Estimated by a model fitted to DFT

formula  system  functional  migration barrier [eV]
polar orthorhombic hafnium dioxide  V_Hf-mediated In_Hf diffusion, q = -5  ML-estimated DFT-HSE06  2.38